Predictions of a model fitted to DFT for known or invented materials.

Crystal, Functional, Remark, Electron Schottky barrier [eV]
In (001)/1L-MoSe2 junction, ML-r2SCAN+rVV10 with HSE06 band edges, this method failed a lab check, 0.5
monolayer MoSi2N4 on Ru(0001), ML-r2SCAN+rVV10 with HSE06 band edges, this method failed a lab check, 0.3
monolayer WS2 on Ti3C2Cl2, ML-r2SCAN+rVV10 with HSE06 band edges, this method failed a lab check, 0.8
monolayer BiOBr on VSe2, ML-r2SCAN+rVV10 with HSE06 band edges, this method failed a lab check, 0.3
Zn (0001)/1L-ZrSe2 junction, ML-r2SCAN+rVV10 with HSE06 band edges, this method failed a lab check, 0.2
Zr (0001)/1L-SnSe junction, ML-r2SCAN+rVV10 with HSE06 band edges, this method failed a lab check, 0.8
PtTe2/1L-h-BN junction, ML-r2SCAN+rVV10 with HSE06 band edges, this method failed a lab check, 3.2
Ca2N/1L-MoSSe (Se side down) junction, ML-r2SCAN+rVV10 with HSE06 band edges, this method failed a lab check, 0.4
Mo (111)/1L-SnS2 junction, ML-r2SCAN+rVV10 with HSE06 band edges, this method failed a lab check, 0.8
As (01-12)/1L-GeS junction, ML-r2SCAN+rVV10 with HSE06 band edges, this method failed a lab check, 1.3
Zn (10-10)/1L-MoSe2 junction, ML-r2SCAN+rVV10 with HSE06 band edges, this method failed a lab check, 0.7
Ga (010)/1L-MoSi2N4 junction, ML-r2SCAN+rVV10 with HSE06 band edges, this method failed a lab check, 0.8
TiN (100)/1L-PdSe2 junction, ML-r2SCAN+rVV10 with HSE06 band edges, this method failed a lab check, 0.7
As (0001)/1L-WSi2N4 junction, ML-r2SCAN+rVV10 with HSE06 band edges, this method failed a lab check, 1.5
Ag (111)/1L-GaS junction, ML-r2SCAN+rVV10 with HSE06 band edges, this method failed a lab check, 0.5
PdBi2/1L-GeS junction, ML-r2SCAN+rVV10 with HSE06 band edges, this method failed a lab check, 0.8
NbSe2/1L-HfSe2 junction, ML-r2SCAN+rVV10 with HSE06 band edges, this method failed a lab check, 0.9
monolayer TiS3 on Pb(100), ML-r2SCAN+rVV10 with HSE06 band edges, this method failed a lab check, 0.2
AuAl2 (111)/1L-MoSe2 junction, ML-r2SCAN+rVV10 with HSE06 band edges, this method failed a lab check, 0.6
Mo (100)/1L-GaS junction, ML-r2SCAN+rVV10 with HSE06 band edges, this method failed a lab check, 1.5
Td-MoTe2/1L-WS2 junction, ML-r2SCAN+rVV10 with HSE06 band edges, this method failed a lab check, 0.9
monolayer antimonene on Cr(110), ML-r2SCAN+rVV10 with HSE06 band edges, this method failed a lab check, 0.8
TiN (100)/1L-ZrSe2 junction, ML-r2SCAN+rVV10 with HSE06 band edges, this method failed a lab check, 0.2
ZrTe2/1L-SnS2 junction, ML-r2SCAN+rVV10 with HSE06 band edges, this method failed a lab check, 0.3
PtTe2/1L-Bi2Te3 junction, ML-r2SCAN+rVV10 with HSE06 band edges, this method failed a lab check, -0.6
monolayer PdS2 on RhTe2, ML-r2SCAN+rVV10 with HSE06 band edges, this method failed a lab check, 1.0
monolayer PbI2 on Ni(100), ML-r2SCAN+rVV10 with HSE06 band edges, this method failed a lab check, 1.0
monolayer ZrSe2 on Ni(100), ML-r2SCAN+rVV10 with HSE06 band edges, this method failed a lab check, 0.3
Cu (110)/1L-MoSi2N4 junction, ML-r2SCAN+rVV10 with HSE06 band edges, this method failed a lab check, 0.0
Zr (10-10)/1L-WSSe (Se side down) junction, ML-r2SCAN+rVV10 with HSE06 band edges, this method failed a lab check, 0.8
As (0001)/1L-Sb2Te3 junction, ML-r2SCAN+rVV10 with HSE06 band edges, this method failed a lab check, -0.1
Os (10-10)/1L-PtS2 junction, ML-r2SCAN+rVV10 with HSE06 band edges, this method failed a lab check, 1.5